# A fitted model's guesses

With ML-r²SCAN, we obtain for NaLiZnF₄ [Imma] a hole mass of 3.7 m_e.

With ML-HSE06, we obtain for a F-for-Se substitution in γ-Sr₂GeSe₄ (remark: further charges may be stable) a transition level above valence band (+1/0) of 1.69 eV.

Calculations on glassy Si₀.₇₈Nb₀.₁₂Zr₀.₁OxNy (N/(N+O) = 0.44) with ML-r2SCAN+rVV10 (remark: a learned potential made the glass) yield a Young's modulus of 137 GPa.

With ML-r²SCAN, we obtain for the (103) facet of Y₂Hf [I4/mmm] a work function of 3.45 eV.

With ML-r2SCAN+rVV10 with HSE06 band edges, we obtain for a barium hexafluorotitanate (011̄2)/monoclinic gallium oxide (100) stack a valence offset (film less substrate) of -2.64 eV.

Calculations on a Zn-for-Ga substitution in gallium oxide [C2/m] with ML-PBE0 (remark: further charges may be stable) yield a transition level above valence band (+1/0) of 0.73 eV.

With ML-HSE06, we obtain for Ba₂Cu₂VP₁₂ [P1̄] an electronic permittivity of 10.9.

Calculations on LuMg₃Cu₆Sn₃HS₁₃ [P1̄] with ML-r²SCAN yield a mean lattice thermal conductivity with one isotope of each element at 300 K by the Boltzmann equation in r2SCAN of 1.78 W/(m K).